Estimates, from a fitted model

# ML-estimated band gap [eV]; ML-estimated formation enthalpy [eV per atom]; ML-estimated thermal conductivity [W/(m K)]; ML-estimated Young's modulus [gigapascals]
Mn0.6TePb0.4, 0.66, -0.44, 1.10, 45.1
SbPdBrO2, 1.76, -0.95, 2.52, 40.3
CsPbBr0.62Cl2.38, 2.83, -1.62, 0.377, 22.3
ZrCs2O3, 4.91, -2.76, 1.18, 54
Sr2CuOsC6, 1.54, -0.04, 11.0, 109
Li0.8H0.2IO3, 4.24, -0.96, 0.92, 46.4
Ag2Se4SiZn, 2.36, -0.48, 0.426, 48.0
BiHS, 1.09, -0.12, 1.48, 32.1
SnHg7P4I6, 1.54, -0.23, 0.494, 30.2
TeCu2P2O10 (C2/m, No. 12), 2.89, -1.71, 3.34, 98
NdCr0.8B0.2TeO6 (P-31c, No. 163), 2.84, -2.38, 3.41, 164
TbNaCs2Cl6, 6.86, -2.50, 0.73, 28.2
ZnLi2SiS4, 3.96, -1.22, 3.76, 57
Cs1.6Au0.4SnP2Se6, 1.80, -0.56, 0.473, 21.0
ZnAlAsS, 2.50, -0.83, 8.3, 97
Bi0.9In0.1PS4, 1.79, -0.33, 1.03, 36.0
Ga2Tl5As3Se10, 1.42, -0.39, 0.384, 25.4
Cs2TiWO6, 3.46, -2.63, 1.38, 70
Na2GeI4, 2.28, -0.93, 0.388, 20.5
BiS1.99Se0.01, 1.14, -0.30, 1.20, 46.1
Dy3O14Sb3Zn2, 4.19, -2.54, 2.33, 200
Ba3GdNb3O12, 4.02, -3.28, 1.10, 156
NbAg(PO3)2, 2.73, -2.23, 1.97, 67
SrCdSiO4, 4.57, -2.78, 2.27, 114
Li0.5SiPb1.75Se0.05S3.95, 2.19, -0.76, 0.64, 42.8
Mg3SO6, 7.58, -2.64, 4.22, 131
K0.96Na0.04Fe2Te3, 0.38, -0.45, 1.84, 25.8
CaO8V2Y, 3.25, -3.02, 4.77, 118
KCd0.4Mg0.6InTe3, 1.76, -0.80, 0.53, 27.5
TlI3, 1.46, -0.34, 0.444, 15.2
Pr3Te0.2W0.8O6Cl3, 3.41, -3.04, 1.30, 116
BiSr4B3O10, 3.63, -2.81, 1.20, 87